Estimates, from a fitted model

Importantly, the ML-estimated rigidity modulus of Pt0.9Ni0.1 is 78 GPa.
Importantly, the ML-estimated rigidity modulus of ZnBTa is 150 GPa.